Machine-learning estimates, not calculations

Within estimated r2SCAN, Te_int, q = -2 in HfO2 (polar orthorhombic) is found to have a kinetic barrier to long-range diffusion of 1.2 eV. The C_O substitutional defect adjacent to a single Cl interstitial in alpha-Al2O3 (R-3c) was studied in surrogate HSE06 (remark: shallow levels aren't counted), where its ε(+7/+5) measured down from the conduction band edge equals 7.89 eV. A C_N substitution next to Ca at a Ga site in wurtzite GaN was studied in estimated HSE06, where its binding energy associated with C_N(0) + Ca_Ga(0) → C_N–Ca_Ga(0) equals 0.76 eV. Within ML-r2SCAN, Ni on interstitial sites carrying total charge +1 in ZrO2 (P21/c) (monoclinic) is found to have a migration enthalpy of 2.51 eV. Within estimated r2SCAN, vacancy-mediated S diffusion in GeO2 (P42/mnm) (rutile, on O's site, paired with a vacancy of O, charge 0) is found to have a migration energy of 4.24 eV. An interstitial Ni atom and the Co_i defect on neighbouring sites in 3C-SiC (F-43m) was studied in ML-estimated HSE06, where its binding energy of the complex formed via Co_i(+1) + Ni_i(0) → Co_i–Ni_i(+1) equals 0.35 eV. Within ML-HSE06, the 1NN complex of La occupying one Sc site with one Co atom in an interstitial position in bixbyite Sc2O3 (remark: shallow levels aren't counted) is found to have a +3/+2 level, VBM-referenced of 1.14 eV. Within estimated r2SCAN, Be_Si–V_Si pair with charge 0 in Si (diamond-cubic) is found to have a rate-limiting migration barrier of 1.65 eV. Within ML-predicted r2SCAN, C migration by the interstitial mechanism in HfSiO4 (I41/amd) (zircon-type, charge 0) is found to have a kinetic barrier to long-range diffusion of 1.73 eV. Substitutional Zr on the Si site next to Na on the Si sublattice in α-quartz SiO2 was studied in estimated HSE06 (remark: shallow levels aren't counted), where its location of ε(0/-1) above the valence band edge equals 1.77 eV. Within ML-predicted HSE06, the N_O-Sc_Ga complex in β-Ga2O3 (remark: shallow levels aren't counted) is found to have a (+2/+1) level measured from the valence band maximum of 1 eV. Within estimated HSE06, a complex of Be replacing a C atom and a Be atom occupying a C site in diamond is found to have a stabilization energy of the pair in Be_C(0) + Be_C(0) → Be_C–Be_C(0) of 4.23 eV. An interstitial Be atom next to F at a site normally held by O in wurtzite ZnO (P63mc) was studied in ML-predicted HSE06, where its binding energy (positive if they attract) (F_O(+1) + Be_i(+2) + 2 e⁻ → F_O–Be_i(+1)) equals -0.48 eV. A nearest-neighbor pair of La on the Hf site and Br in place of one O atom in Hf0.5Zr0.5O2 in hafnia's polar orthorhombic form, with Hf and Zr in alternate (001) planes was studied in ML-estimated HSE06, where its energy gain upon Br_O(+3) + La_Hf(-1) → Br_O–La_Hf(+2) equals 0.83 eV. Within ML-HSE06, mobile interstitial N in charge state +3 in Cu2O (cuprite) is found to have an activation energy for migration of 1.08 eV. Within ML-HSE06, substitutional Sr on the In site in the first coordination shell of a single Al atom replacing Zn in crystalline InGaZnO4, with Ga and Zn ordered in rows (remark: shallow levels aren't counted) is found to have a E(+1/0) − E_VBM of 0.18 eV. Mo migration by the interstitial mechanism in SnO (P4/nmm) (tetragonal, charge +2) was studied in ML-estimated HSE06, where its rate-limiting migration barrier equals 1.05 eV. Within estimated HSE06, a nearest-neighbor pair of a nickel atom at an interstitial site and a Mn_i interstitial in Si2N2O (Cmc21) (remark: shallow levels aren't counted) is found to have a +1/0 level relative to the VBM of 3.93 eV.